Surrogate-model predictions

We ran ML-estimated HSE06 hybrid DFT on a lithium–manganese defect pair (Li_i–Mn_i) in zinc-blende SiGe (atomically ordered alloy) (remark: shallow levels aren't counted) and found that its transition level below conduction band (+2/+1) is 0.58 eV. When a lithium–oxygen defect pair (Li_i–O_i) in low quartz (silicon(IV) oxide) is calculated with ML-predicted HSE06 hybrid DFT, the binding energy (positive if they attract) (Li_i(+1) + O_i(-1) → Li_i–O_i(0)) is 1.67 eV. We ran ML-estimated HSE06 hybrid DFT on As on Mo's site next to C on S's site in 2H-MoS2 [P63/mmc] (remark: shallow levels aren't counted) and found that its transition level below conduction band (0/-1) is 1.05 eV. When a silicon–fluorine defect pair (Si_O–F_i) in monoclinic hafnium(IV) oxide is calculated with ML-predicted HSE06 hybrid DFT (remark: shallow levels aren't counted), the transition level above valence band (+3/+1) is 2.82 eV. We ran estimated HSE06 hybrid DFT on a sulfur–hydrogen defect pair (S_O–H_i) in α-quartz germanium(IV) oxide [#152] and found that its binding energy (positive if they attract) (S_O(0) + H_i(+1) → S_O–H_i(+1)) is 0.22 eV. When B on Be's site next to Si on Be's site in wurtzite BeO [P63mc] is calculated with surrogate HSE06 hybrid DFT, the binding energy (positive if they attract) (Fermi level at the conduction band's bottom) is -0.93 eV. When Be on Ga's site next to Ca on Ga's site in zinc-blende GaP [F-43m] is calculated with ML-predicted HSE06 hybrid DFT, the binding energy (positive if they attract) (Fermi level at the valence band's top) is 0.28 eV. When substitutional platinum neighboring vanadium at an interstitial site in diamond cubic elemental silicon is calculated with ML-predicted HSE06 hybrid DFT, the binding energy (positive if they attract) (Fermi level at mid-gap) is 1.24 eV. When a carbon–silicon defect pair (CZr–SiHf) in monoclinic hafnium zirconate [#7] (atomically ordered alloy) is calculated with surrogate HSE06 hybrid DFT, the binding energy (positive if they attract) (C_Zr(0) + Si_Hf(0) → C_Zr–Si_Hf(0)) is 1.11 eV. We ran estimated HSE06 hybrid DFT on a chlorine–nitrogen defect pair (ClC–NC) in 4H-carborundum (remark: shallow levels aren't counted) and found that its transition level above valence band (+4/+3) is 1.23 eV. When a vacancy–copper defect pair (V_O–Cu_i) in ceria (ceric oxide) is calculated with ML-predicted HSE06 hybrid DFT, the binding energy (positive if they attract) (between neutral defects) is 1.22 eV. When a silver–nickel defect pair (AgGa–NiGa) in α-gallium mononitride is calculated with ML-predicted HSE06 hybrid DFT (remark: shallow levels aren't counted), the transition level above valence band (+1/0) is 0.29 eV.